Approximate values from a learned model for materials that may not exist (not calculations):

crystal & space group & functional & remark & result \\
\hline
Pnma CoB(001) on R-3 MgPdF6(01-12) & - & ML-r2SCAN+rVV10 with HSE06 band edges & this method failed a lab check & n-type SBH 0.92 eV \\
a-W0.9Lu0.1Ox & - & ML-r2SCAN+rVV10 & a learned potential made the glass & mass density 5.57 g/cm³ \\
a-Al0.32Zr0.3Sn0.23W0.15Ox & - & ML-r2SCAN+rVV10 & a learned potential made the glass & mass density 5.43 g/cm³ \\
amorphous silicon aluminum oxynitride (Si0.53Al0.47O0.436N0.886) & - & ML-r2SCAN+rVV10 & a learned potential made the glass & elastic modulus (E) 206 GPa \\
monoclinic As2 In1 Pd6 & #12 & ML-r²SCAN & - & plasma frequency ωp 4.19 eV \\
CaHg2O3 & P63/mcm & ML-r²SCAN & - & mean κ_lat at room temperature with no phonon–isotope scattering (r2SCAN phonon BTE) 6.3 W m⁻¹ K⁻¹ \\
Fe(110)/rutile-type ZnF2(110) & - & ML-r2SCAN+rVV10 with HSE06 band edges & - & n-type SBH 1.65 eV \\
amorphous Al42Co42Ti12Ge4 oxide & - & ML-r2SCAN+rVV10 & a learned potential made the glass & elastic modulus (E) 129 GPa \\
Sc3Nb3Fe12Co6Ir2 & Pmmn & ML-r²SCAN & - & incompressibility 165 GPa \\
CuAu(101) (P4/mmm) covered by ZnSe(110) (F-43m) & - & ML-r2SCAN+rVV10 & this method failed a lab check & work of separation per unit area 1.06 J/m^2 \\
Pm-3m ScAl3(100) on R-3m RbLuO2(0001) & - & ML-r2SCAN+rVV10 with HSE06 band edges & this method failed a lab check & n-type SBH 4.38 eV \\
monoclinic Cr1 W4(100) & #12 & ML-r²SCAN & - & γ_surf 3.64 J/m^2 \\